Machine-learning estimates, not calculations

crystal	case	method	remark	result
baddeleyite (zirconium(IV) oxide)	silicon at the zirconium position next to iron at the zirconium position	ML-predicted HSE06	shallow levels aren't counted	E(2+/3+) - E_VBM 0.23 eV
monoclinic gallium sesquioxide	iodine at the oxygen position next to beryllium at the gallium position	ML-estimated HSE06	shallow levels aren't counted	E(+/2+) - E_VBM 1.03 eV